ML-HSE06 + SOC gives the In$_{0.5}$Ga$_{0.5}$As$_{0.9375}$P$_{0.0625}$/Al$_{0.3125}$Ga$_{0.6875}$As$_{0.625}$Sb$_{0.375}$ heterojunction on a (001) InP substrate (remark: this method failed a lab check) a hole barrier from the first layer into the second of -0.22 eV.
ML-HSE06 + SOC predicts that the AlP/AlAs$_{0.0625}$Sb$_{0.9375}$ heterojunction on a (110) InAs substrate (remark: this method failed a lab check) has an electron barrier from the first layer into the second of 0.94 eV.
ML-r²SCAN+rVV10 with HSE06 band edges predicts that Pt(001) on Al2SiO5(101) (andalusite structure) has an electron barrier of 3.63 eV.
ML-r²SCAN+rVV10 with HSE06 band edges gives B1 LiF (100)/tetragonal K$_{2}$HgO$_{2}$ (001) a valence offset (film less substrate) of -4.51 eV.
ML-r²SCAN gives Ac$_{2}$H$_{2}$TeS (space group P$\bar{3}$m1, no. 164) a static permittivity of 15.5.
ML-r²SCAN+rVV10 predicts that amorphous Hf52Sc48 oxide (remark: a learned potential made the glass) has a formation energy of -3.77 eV/atom.
ML-r²SCAN gives sodium tricyanomethanide (space group C2, no. 5) a hole mass of 5.8 m_e.
ML-r²SCAN+rVV10 predicts that Ga$_{8}$BC$_{5}$ (space group Cm, no. 8) has a predicted band gap of 0.00 eV.
ML-r²SCAN+rVV10 predicts that amorphous Y24Ag18Ga18Se40 (remark: a learned potential made the glass) has a Young's modulus of 51.0 GPa.
ML-r²SCAN+rVV10 gives amorphous Sb21Si13Ag4Se62 (remark: a learned potential made the glass) a formation energy of -0.25 eV/atom.
ML-HSE gives SnRaO$_{3}$ (space group Pm$\bar{3}$m, no. 221) a predicted band gap of 2.05 eV.
ML-r²SCAN+rVV10 predicts that the (010) surface of ZnCuTiTe3 (space group C2/m) (from the bulk band edges) has an ionization energy of 4.77 eV.